Estimates, from a fitted model

# ML-estimated band-gap energy [electron volts]; ML-estimated polycrystalline shear modulus [gigapascals]
Br7CsLa2, 5.40 9.6
thallium bismuth sulfide (Tl9BiS6), 0.87 10.3
CuGa0.8In0.2Se2, 1.50 27.7
thallium indium tin telluride (Tl0.8In0.9Sn0.1Te2), 0.84 12.6
CsSm0.01Gd0.99ZnS3, 3.69 18.7
GaAs0.89P0.11, 1.52 47.3
DyBaO3, 4.04 57
Cs2SnBr2.96Cl3.04 [Fm-3m, No. 225], 3.53 5.7